Predictions of a model fitted to DFT for real and hypothetical materials

* Bi6MoO12 (I-4m2): ML-HSE06, on the structure from r²SCAN electronic permittivity in HSE06 5.2
* InNbPt (F-43m): ML-DFT (r2SCAN) electronic permittivity 24